Surrogate-model predictions for known or invented materials (not calculations)

[ML-DFT-r2SCAN] molybdenum germanide (Mo3Ge2) (space group P4/mbm): vibrational free energy (298 K) = -12 meV/atom
[ML-r2SCAN shifted to the HSE06 gap] indium thallium fluoride (In5TlF8) (space group I-4): refractive index at 589 nm (across c) = 2.24
[ML-DFT-r2SCAN] neodymium zinc germanide (NdZnGe) (space group P63/mmc): interband ε2 (1.25 eV) = 24.8
[ML-DFT-r2SCAN] AgGaSeS (space group I212121): r2SCAN gap without the coupling = 1.26 eV
[ML-r2SCAN shifted to the HSE06 gap] iron manganese lead sulfide (Fe2MnPbS4) (space group Aem2): direct absorption at 589 nm = 3.4 per μm
[ML-DFT-r2SCAN] LaGaTeO6 (space group Pna21): density = 6.37 g/cm³
[ML-r2SCAN+rVV10] LaRu2(111) [Fd-3m]/Ba3In2O6(001) [I4/mmm]: interface dipole = 0.18 eV
[ML-r2SCAN+rVV10] C3H9P3Cl9N3Si3 (space group R3c): electron mass (along c) = 1.83 m_e
[ML-r2SCAN+rVV10] Cr2S2Se (space group P63/mmc): magnetic moment = 0.001 μB/atom
[ML-r2SCAN+U shifted to the HSE06 gap] HoMg2CrSi2Te5Se5 (space group P-3): onset of direct absorption at 1 per μm = 1.65 eV
[ML-r2SCAN and r2SCAN+rVV10] Rb2Ba3Na2Sb2S10 (space group C2/m): highest polar longitudinal frequency = 407 cm-1
[ML-r2SCAN+U] Ba4CrHf3O12 (space group Im-3m): magnetic moment = 0.090 μB/atom